Estimates, from a fitted model

ML-estimated lattice constant a [Å]:
LiCr<sub>0.07</sub>Mn<sub>1.93</sub>O<sub>4</sub> (#227): 8.53
SrSn<sub>3</sub>Fe (#223): 6.58
Ba<sub>4</sub>NbSb<sub>3</sub>O<sub>12</sub> (#166): 6.34
CeS<sub>0.63</sub>Se<sub>0.27</sub> (#187): 5.150
Si<sub>2</sub>C<sub>5.92</sub>N<sub>0.08</sub>B (#189): 6.168
Fe<sub>0.98</sub>Ni<sub>0.02</sub> (#225): 4.195
NdCo9Ge4 (I4/mcm): 7.44
Yb<sub>3</sub>GaNiS<sub>7</sub> (#173): 9.66
CaTa<sub>6</sub>Ge<sub>6</sub> (#191): 6.49
TaGeMn<sub>2</sub> (#225): 5.935
NiPIr<sub>5</sub> (#123): 3.650
NbSiMo (Im-3m): 7.92
AsCuFMn (P4/nmm): 3.749
KHoO2 (R-3m): 3.450
PbInO2Cl (I4/mmm): 4.254
Nd<sub>3</sub>NiSbS<sub>7</sub> (#173): 9.99
MgIrF<sub>6</sub> (#148): 5.102
Rh<sub>2</sub>ZrSi (#225): 6.76
Ag<sub>3</sub>CrO<sub>4</sub>F (#215): 6.33
EuCe<sub>2</sub>CoTe<sub>5</sub> (#140): 9.32
Sr<sub>3</sub>CrN<sub>2.88</sub>C<sub>0.12</sub>H<sub>0.22</sub> (#176): 9.13
Ba7Sb13 (P-3m1): 6.91
SmYN (I4/mmm): 3.724
TiNbMo (Im-3m): 3.388
KAg<sub>3</sub>Zr<sub>2</sub>Ge<sub>12</sub>O<sub>30</sub> (#192): 8.91
LaPtZr (P-62m): 7.65
Mn<sub>0.93</sub>Fe<sub>0.07</sub>O (#225): 4.759
LaAlP<sub>2</sub> (#191): 6.38
As<sub>2</sub>Cu<sub>1.76</sub>EuLi<sub>0.06</sub> (#129): 4.167
Gd2Ag2Bi2Cl8O3 (P-62c): 7.34
Li<sub>2</sub>RhCoO<sub>4</sub> (#227): 3.890
MgGa<sub>3</sub>As (#221): 4.713